Task: estimate the ML-r2SCAN meta-GGA result for La2RhPt3Sb4 (P-4m2).
Answer: permittivity at 633 nm (ε1) 2.1